Machine-learning estimates, not calculations

Calculations on the Mg-on-Hf substitution with a single Li interstitial as its nearest neighbour in HfZrO4 (Pc) (an ordered alloy) with estimated HSE06 yield an energy gain upon Mg_Hf(0) + Li_i(+1) → Mg_Hf–Li_i(+1) of 0.7 eV.
With ML-predicted HSE06, we obtain for Zr occupying one Al site with an interstitial F atom as its nearest neighbour in α-Al2O3 a charge-conserving binding energy for Zr_Al(-1) + F_i(-1) → Zr_Al–F_i(-2) of 0.41 eV.
Calculations on a complex of substitutional In on the Ga sublattice and a C_i interstitial in zinc-blende GaSb with ML-predicted HSE06 yield a binding energy of the 0 complex of 0.21 eV.
Calculations on N at a site normally held by O as a nearest neighbour of Ag occupying one Hf site in polar orthorhombic HfO2 with ML-estimated HSE06 yield a binding energy of the pair in charge state -4 of -0.49 eV.
Calculations on K on Sn's site next to interstitial Fe in romarchite (SnO) with ML-predicted HSE06 yield a charge-neutral pair binding energy of 1.18 eV.
With estimated HSE06, we obtain for one Zr atom in place of a host B atom adjacent to Be substituting for B in cubic BN a neutral-state association energy of 5.57 eV.
Calculations on the P_Zn substitutional defect with a single F atom replacing S as its nearest neighbour in zinc-blende ZnS with estimated HSE06 yield a neutral-state association energy of 2.43 eV.
Calculations on an interstitial Mn atom with the Sr-on-Ti substitution as its nearest neighbour in anatase TiO2 with ML-HSE06 yield a Fermi-level-dependent binding energy at mid-gap of 0.92 eV.
With estimated HSE06, we obtain for K on Si's site next to S on O's site in α-quartz SiO2 (P3221) a binding energy in the neutral charge state of 4.31 eV.
Calculations on one N atom in place of a host P atom and one Ca atom in place of a host In atom on neighbouring sites in cubic InP (F-43m) with surrogate HSE06 yield a binding energy (positive if they attract) (Fermi level at the valence band's top) of 0.54 eV.
Calculations on Na on In's site next to interstitial O in InGaZnO4 (P2/m) (an ordered alloy) with ML-estimated HSE06 yield a complex binding energy for total charge 0 of 1.57 eV.
Calculations on the first-neighbour pair formed by one In atom in an interstitial position and Zn on the Ga sublattice in In0.5Ga0.5As, with In and Ga in alternate (001) planes (the real alloy is mostly random) with ML-predicted HSE06 yield an energy released by the reaction Zn_Ga(-1) + In_i(+3) → Zn_Ga–In_i(+2) of 1.32 eV.
With ML-HSE06, we obtain for the Co_i defect as a nearest neighbour of substitutional C on the Si site in 4H-SiC (P63mc) a pair binding energy at total charge 0 of 1.37 eV.
With ML-estimated HSE06, we obtain for the Co_Si-P_Ge pair in zinc-blende SiGe (an ordered alloy) a binding energy (positive if they attract) (between neutral defects) of 1.44 eV.
With estimated HSE06, we obtain for one As atom in place of a host O atom directly beside a single W atom replacing Zr in monoclinic ZrO2 a complex binding energy for total charge +1 of 1.53 eV.
Calculations on a substitutional Zr impurity at the Si site adjacent to a vanadium interstitial defect in β-silicon nitride with ML-DFT-HSE06 yield a binding energy (positive if they attract) (between neutral defects) of 1.11 eV.
With ML-predicted HSE06, we obtain for bismuth on the germanium site next to a K_Ge substitution in diamond-cubic Ge (Fd-3m) a charge-neutral pair binding energy of 1.29 eV.
Calculations on a Co interstitial beside C in place of one Si atom in silicon with estimated HSE06 yield a binding energy when E_F lies at the conduction band's bottom of 0.08 eV.
With ML-estimated HSE06, we obtain for C on the O site next to Mg substituting for Ce in ceria (CeO2) an energy lowering upon pairing, C_O(+2) + Mg_Ce(-2) → C_O–Mg_Ce(0) of 1.93 eV.
Calculations on the H_i-N_i pair in wurtzite AlN with ML-predicted HSE06 yield a binding energy of the neutral pair of 3.86 eV.
Calculations on F replacing an O atom next to Te in place of one O atom in rock-salt MgO with ML-predicted HSE06 yield a binding energy (attraction positive) for F_O(+1) + Te_O(0) → F_O–Te_O(+1) of 0.32 eV.
Calculations on a P atom occupying an O site paired with a Na atom at an interstitial site in hexagonal La2O3 (P-3m1) with ML-HSE06 yield a charge-conserving binding energy for P_O(-1) + Na_i(+1) → P_O–Na_i(0) of 0.39 eV.
Calculations on interstitial K next to interstitial N in hafnon, HfSiO4 with estimated HSE06 yield a binding energy for K_i(+1) + N_i(0) → K_i–N_i(+1) of 0.41 eV.
With estimated HSE06, we obtain for the Cu_Ga-N_O pair in beta-Ga2O3 an equilibrium binding energy at mid-gap of 0.66 eV.
Calculations on Hf on the Sr sublattice directly beside Nb occupying one Sr site in tetragonal SrTiO3 with ML-predicted HSE06 yield a binding energy, neutral complex from neutral partners of 0.09 eV.
Calculations on a single S atom replacing N as a nearest neighbour of the Ga vacancy in wurtzite GaN with ML-HSE06 yield a charge-conserving binding energy for S_N(+1) + v_Ga(-1) → S_N–v_Ga(0) of 2.24 eV.
With ML-estimated HSE06, we obtain for Zr substituting for Y directly beside S substituting for O in bixbyite Y2O3 a binding energy (positive if they attract) (between neutral defects) of 0.57 eV.
Calculations on the Cl_P-F_P pair in zinc-blende GaP with ML-HSE06 yield a binding energy of the 0 complex of 1.33 eV.
Calculations on a Be_Zn substitution next to an oxygen vacancy in wurtzite ZnO (P63mc) with ML-estimated HSE06 yield a binding energy at E_F = the conduction band's bottom of -0.2 eV.
Calculations on S on O's site next to a vacancy of O in cubic In2O3 with ML-predicted HSE06 yield an energy lowering upon pairing, S_O(+6) + v_O(+2) → S_O–v_O(+8) of -2.74 eV.
With estimated HSE06, we obtain for interstitial Cu beside substitutional Te on the As sublattice in zinc-blende GaAs a Fermi-level-dependent binding energy at the valence band's top of -0.26 eV.
Calculations on the F-on-As substitution in the first coordination shell of the Y_B substitutional defect in zinc-blende BAs with ML-predicted HSE06 yield an association energy for F_As(-1) + Y_B(0) → F_As–Y_B(-1) of 2.28 eV.